# Surrogate-model predictions for real and hypothetical materials

According to ML-r2SCAN, Ti2Pd2Sn (space group #166) has a reflectance (650 nm) of 52.8 %. According to ML-r2SCAN, Mg5V2Zn2Ag2Pd5 (space group #12) has a reflectance (650 nm) of 62.6 %. According to ML-r2SCAN, La3Ni6P6Pd8 (space group I4/mmm) has a reflectance (650 nm) of 48.8 %. At the ML-r2SCAN level, PtIr2InB (space group #123) shows a reflectance (650 nm) of 53.9 %. At the ML-r²SCAN+rVV10 level, C8H6Br2Rh3S6 (space group #63) shows a reflectance (650 nm) of 19.7 %. According to ML-r2SCAN, CsLaAu2Sn2 (space group #164) has a reflectance (650 nm) of 49.1 %. According to ML-r2SCAN, Ca2Cu5Al5 (space group #47) has a reflectance (650 nm) of 54.0 %. According to ML-r2SCAN, Mg6LaSn (space group #38) has a reflectance (650 nm) of 69.9 %. At the ML-r2SCAN level, Y3PdGa3Ge2 (space group P-62m) shows a reflectance (650 nm) of 52.6 %. At the ML-r2SCAN level, Zr2MnIn (space group #123) shows a reflectance (650 nm) of 53.9 %. At the ML-r2SCAN level, AlIrCuP (space group F-43m) shows a reflectance (650 nm) of 53.1 %. At the ML-r2SCAN level, RuFeGa2 (space group #67) shows a reflectance (650 nm) of 52.5 %. At the ML-r2SCAN level, Sr3CaLaSn3Pt2 (space group #123) shows a reflectance (650 nm) of 48.6 %. According to ML-r2SCAN, La3Ni2Cu2Ge4 (space group #71) has a reflectance (650 nm) of 43.6 %. According to ML-r2SCAN, MnPdAu2 (space group #119) has a reflectance (650 nm) of 55.8 %. According to ML-r2SCAN, BaRh2 (space group I41/amd) has a reflectance (650 nm) of 57.4 %. At the ML-r2SCAN level, Th4AgHg (space group #97) shows a reflectance (650 nm) of 73.2 %. According to ML-r2SCAN, La4Pt3Si (space group Pmm2) has a reflectance (650 nm) of 49.6 %. At the ML-r2SCAN level, HoCu3Pd42Rh2 (space group #38) shows a reflectance (650 nm) of 70.3 %. According to ML-r2SCAN, Sc2Zr3Si3 (space group Amm2) has a reflectance (650 nm) of 50.9 %. At the ML-r2SCAN level, ScHf2TaN4 (space group #10) shows a reflectance (650 nm) of 88.0 %. According to ML-r2SCAN, CrNbW3 (space group Cm) has a reflectance (650 nm) of 59.9 %. According to ML-r2SCAN, Fe2GaZn4 (space group #107) has a reflectance (650 nm) of 53.5 %. At the ML-r2SCAN level, MoCrP (space group #62) shows a reflectance (650 nm) of 57.7 %. At the ML-r²SCAN+rVV10 level, Ni2Ir3Se8S6 (space group #164) shows a reflectance (650 nm) of 37.8 %. According to ML-r2SCAN, CuCo9Si2 (space group #65) has a reflectance (650 nm) of 62.2 %. At the ML-r2SCAN level, Sc5SeTe4 (space group Immm) shows a reflectance (650 nm) of 34.6 %. At the ML-r2SCAN level, Zr3Zn (space group #65) shows a reflectance (650 nm) of 60.8 %. According to ML-r2SCAN, B2 ErMg has a reflectance (650 nm) of 56.0 %. According to ML-r2SCAN, Sc6Rh5Ga (space group #65) has a reflectance (650 nm) of 55.6 %. According to ML-r2SCAN, Zr2GeSb (space group R-3m) has a reflectance (650 nm) of 47.6 %. According to ML-r2SCAN, SrAl6IrPd3Au2 (space group R-3m) has a reflectance (650 nm) of 63.9 %.